Note: every value here is a machine-learned estimate of the named method's result; none was calculated or measured. Some random noise has been added.

With ML-estimated r2SCAN, the relaxed adhesion energy (work per area to split the interface, minimized over which surface keeps the impurity) for RuAl(110) on MoC(10-10) with 4.1 boron atoms per square nanometre between them (remark: not checked against measurements) is about 3.5 J/m2.
The predicted relaxed adhesion energy (work per area to split the interface, minimized over which surface keeps the impurity) for an interface holding magnesium impurities at 6.5e14 cm⁻² between W(110) and ThO2(111) (remark: this method failed a lab check: a work of adhesion's change between two substrates), using ML-estimated r²SCAN+rVV10, is 1.63 J/m2.
We report the ML-estimated r²SCAN+rVV10 relaxed separation energy per unit area for the Co(0001)-on-ScPO4(100) interface carrying phosphorus at a dose of 1.2e15 cm^-2 (remark: this method failed a lab check: a work of adhesion's change between two substrates) as about 0.32 J/m2.
For an interface holding 10.4 nitrogen atoms per square nanometre between Cu(111) and Sc-terminated ScB2(0001) (remark: this method has passed no lab check, and failed one on pairs that react), we find the ML-estimated r²SCAN+rVV10 work of separation (relaxed separated slabs minus the joined interface, per unit area, with the impurity on its preferred side) to be 3.2 J/m2.
In the ML-estimated r2SCAN description of MgO(110) covered first with 6.7 atoms/nm² of oxygen and then with CuZn(110) (remark: not checked against measurements), the relaxed interfacial work of separation is about 2.7 J/m2.
The ML-estimated r2SCAN value of the relaxed film-substrate work of separation for an interface holding 3.9 hydrogen atoms per square nanometre between Cr(110) and LaOBr(001) (remark: not checked against measurements) is 0.1 J/m2.
Note on RuAl(110) on YAlO3(100) with 9.2e14 oxygen atoms per square centimetre where the two meet (remark: this method failed a lab check: a work of adhesion's change between two substrates): work of separation (relaxed, with the impurity staying on whichever surface gives the lower energy) with ML-estimated r²SCAN+rVV10 is 1.5 J/m2.
